Surrogate-model predictions

According to surrogate r²SCAN+rVV10, P-6m2 WC(10-10) on Pnnm CuSe2(010) has a work of separation of 1.4 J/m².
According to surrogate r²SCAN+rVV10, the KTaO3(110)–NiAl(110) interface (remark: this method failed a lab check: a work of adhesion's change between two substrates) has a work of separation of 0.91 J/m².